Q: What does ML-r2SCAN and r2SCAN+rVV10 give for Cs2Cl2OF (space group P-42m)?
A: The static permittivity is 6.18.

Q: What does ML-r²SCAN give for NaYMgSbMoO8 (space group P-1)?
A: The static permittivity is 20.4.

Task: estimate the ML-r2SCAN+U and HSE06 result for Ca2SrWO6 (space group R3).
Answer: static permittivity 15.4

Task: estimate the ML-r2SCAN and r2SCAN+rVV10 result for NpH12C8O6 (space group P-1).
Answer: static permittivity 4.43

Q: What does ML-r2SCAN and r2SCAN+rVV10 give for Cs2RbI3 (space group P-3m1)?
A: The static permittivity is 5.16.

Task: estimate the ML-r2SCAN and HSE06 result for CuAs2O6 (space group C2/c).
Answer: static permittivity 7.0

Q: What does ML-r²SCAN give for Na6NiF8 (space group R-3)?
A: The static permittivity is 5.50.

Task: estimate the ML-r2SCAN and r2SCAN+rVV10 result for LaCuSnSe4O2 (space group P1).
Answer: static permittivity 15.3

Q: What does ML-r2SCAN and r2SCAN+rVV10 give for Cs11K3Ti3I26 (space group C2/c)?
A: The static permittivity is 7.7.

Task: estimate the ML-r²SCAN result for Li2ZrOS2 (space group Cmme).
Answer: static permittivity 20.4

Q: What does ML-r²SCAN give for CsLiNpCl6 (space group P-31c)?
A: The static permittivity is 6.13.

Task: estimate the ML-HSE result for CaNdAlS4 (space group I4mm).
Answer: static permittivity 19.5

Task: estimate the ML-r2SCAN+U result for Zr9SnO20 (space group C2/m).
Answer: static permittivity 26.5

Task: estimate the ML-r²SCAN result for SiNF (space group Pca21).
Answer: static permittivity 4.72

Task: estimate the ML-r2SCAN+U and HSE06 result for KFeSiO4 (space group Pc).
Answer: static permittivity 6.8

Task: estimate the ML-r2SCAN+U, with HSE06's ε∞ result for CoFeIn2GaO7 (space group P63mc).
Answer: static permittivity 12.3

Q: What does ML-r²SCAN give for KCa(CO3)F (space group R-3)?
A: The static permittivity is 6.6.

Task: estimate the ML-r²SCAN result for TiGe11N16 (space group Pm).
Answer: static permittivity 10.5

Task: estimate the ML-r²SCAN result for La2Bi2O7 (space group P21).
Answer: static permittivity 25.7

Q: What does ML-HSEsol give for LiMgAlS3 (space group Cc)?
A: The static permittivity is 6.42.

Task: estimate the ML-r2SCAN+rVV10 result for Ge6Se3SO2 (space group P2/m).
Answer: static permittivity 22.0

Q: What does ML-r2SCAN+U and HSE06 give for YMnAlO5 (space group Pbam)?
A: The static permittivity is 12.5.

Task: estimate the ML-r2SCANh result for Bi(N3)3 (space group P-1).
Answer: static permittivity 13.8

Task: estimate the ML-r²SCAN result for Rb2Zr3OF12 (space group R3).
Answer: static permittivity 9.8

Q: What does ML-r²SCAN give for beta-LiGaO2?
A: The static permittivity is 6.7.

Q: What does ML-r2SCAN and r2SCAN+rVV10 give for BaYKSe3 (space group Cmcm)?
A: The static permittivity is 12.3.

Task: estimate the ML-HSE result for BaCa2(CO3)2Cl2 (space group P-1).
Answer: static permittivity 8.6

Task: estimate the ML-r2SCAN and r2SCAN+rVV10 result for LiSrBi (space group Pnma).
Answer: static permittivity 17.5

Q: What does ML-r2SCANh give for YbNdO3 (space group R3c)?
A: The static permittivity is 17.9.

Q: What does ML-PBEsol+U give for Tb3SmO6 (space group P-3m1)?
A: The static permittivity is 16.8.

Task: estimate the ML-r2SCAN+U and HSE06 result for BaMg2(AsO4)2 (space group R-3).
Answer: static permittivity 9.9

Task: estimate the ML-r²SCAN result for SeGe (space group Pbca).
Answer: static permittivity 17.0